Task: estimate the ML-r²SCAN+rVV10 result for a (10-2) slab of CaIn(HAsO4)(AsO4)·2H2O (space group P2_1).
Answer: valence band maximum below the vacuum level 7.11 eV

Task: estimate the ML-HSE06, on the structure from r²SCAN+rVV10 result for MgO4SnZr (space group I4/mmm).
Answer: high-frequency relative permittivity 4.88

Task: estimate the ML-r2SCAN result for the (001) surface of RhPtAu2 (space group P4mm).
Answer: E_surf 1.06 J m⁻²

Q: What does ML-r²SCAN+U and HSE06 give for CaF5W (space group C2/c)?
A: The static dielectric constant κ is 5.22.

Task: estimate the ML-r²SCAN+rVV10 result for Br4CdRb2 (space group Cmmm).
Answer: modulus of rigidity 6.9 GPa

Task: estimate the ML-r2SCAN result for Zn solute in Ir at 450 K.
Answer: segregation free energy at grain boundaries (ΔF_seg) -0.33 eV

Q: What does ML-r²SCAN+rVV10 give for a (331) slab of HgK2Te (space group Fm-3m)?
A: The valence band maximum below the vacuum level is 3.80 eV.

Q: What does ML-r²SCAN+rVV10 give for HgInN (space group I-4)?
A: The predicted band-gap energy is 0.00 eV.

Q: What does ML-r2SCAN give for LaMgCu2Zn (space group I-4m2)?
A: The compression modulus is 70 GPa.

Q: What does ML-r2SCAN give for TeMgHfO5 (space group P2/m)?
A: The formation energy per atom is -2.51 eV/atom.

Task: estimate the ML-r2SCAN result for the ScIr2/InP(100) interface.
Answer: specific interface energy γi 0.12 J m⁻²

Task: estimate the ML-r²SCAN+rVV10 result for the LaPt2(111) [Fd-3m]/Sb2Te3(0001) [R-3m] interface (remark: this method failed a lab check).
Answer: ideal work of separation 1.84 J m⁻²

Task: estimate the ML-r2SCAN result for Mg3PtSc9Si5 (space group P-62m) (remark: without LO-TO splitting).
Answer: ω_max(Γ) 349 cm^-1

Q: What does ML-r2SCAN give for a (310) slab of Pb3Pd5 (space group C2/c)?
A: The WF is 4.29 eV.

Task: estimate the ML-r²SCAN+rVV10 result for As4CaMgSn2 (space group I-4) (calculated at 300 K).
Answer: phonon thermal conductivity of the isotopically pure crystal 1.92 W/mK

Task: estimate the ML-r2SCAN result for CoPtRhTi (space group Pmmm).
Answer: compression modulus 223 GPa

Task: estimate the ML-r²SCAN with HSE06's shift result for amorphous Si60P22B18 oxide (remark: a learned potential made the glass; this method failed a lab check).
Answer: predicted Tauc gap 7.86 eV

Q: What does ML-r²SCAN+rVV10 give for a bilayer of NbS2Br2 (remark: this method failed a lab check)?
A: The W_sep is 0.224 J m⁻².

Task: estimate the ML-r2SCAN result for (Ce,Rb)Ox-inserted amorphous SiO2/HfO2 (inserted cations: 75% Ce, 25% Rb) (remark: a learned potential made the glass; this method failed a lab check; the HfO2 is largely crystalline).
Answer: threshold voltage shift -0.738 V

Q: What does ML-r2SCAN give for Ac4F6Lu2S3Se3 (space group P-3m1)?
A: The predicted band-gap energy is 2.52 eV.

Q: What does ML-r2SCAN give for a (021) slab of GeK2O4Zn (space group C2/c)?
A: The valence band maximum below the vacuum level is 4.35 eV.

Task: estimate the ML-HSE06 on a learned potential's paths result for migration of the Ti vacancy in O6PbPuTi (space group P-31c) (ion charge: 2, path: the easiest).
Answer: migration barrier Em 2.19 eV

Task: estimate the ML-r2SCAN result for a (221) slab of Al3Hf (space group Pm-3m).
Answer: WF 4.19 eV

Task: estimate the ML-r²SCAN+rVV10 result for a (331) slab of Cl6Fr2Sn (space group Fm-3m).
Answer: E_surf 0.19 J m⁻²

Task: estimate the ML-r2SCAN result for SiO2/HfO2 (amorphous, oxide dipole layer with Rb/Sr = 50/50, Rb + Sr dose: 10.9×10¹⁴ atoms/cm²) (remark: a learned potential made the glass; this method failed a lab check; the HfO2 is largely crystalline).
Answer: threshold voltage shift -1.766 V

Q: What does ML-HSE06 + spin-orbit coupling give for MgS/MgO on Ge(110) (remark: this method failed a lab check)?
A: The conduction-band offset (MgO minus MgS) is 0.20 eV.

Q: What does ML-HSE06 give for amorphous Si44Se43Ga13 (remark: a learned potential made the glass)?
A: The predicted electronic band gap ignoring tail states is 2.20 eV.

Q: What does ML-PBEsol give for LiAuRhGa (space group Pmc21)?
A: The modulus of rigidity is 44.4 GPa.

Task: estimate the ML-r²SCAN+rVV10 with HSE06 band edges result for Pd(001)/YTaO4(−111) (M′-fergusonite structure).
Answer: electron barrier height 2.40 eV

Q: What does ML-r2SCAN give for the (Pt_B + B_Pt) defect complex in BNi6Pt3V2 (space group P2_1/m) (charge: 0)?
A: The energy cost of swapping two nearby atoms is 1.32 eV.

Task: estimate the ML-r2SCAN result for C2FrO6Y (space group C2/c).
Answer: formation energy per atom -2.28 eV/atom

Task: estimate the ML-r2SCAN result for a (10-11) slab of Nb2O8Sr3 (space group R-3m).
Answer: valence band maximum below the vacuum level 4.98 eV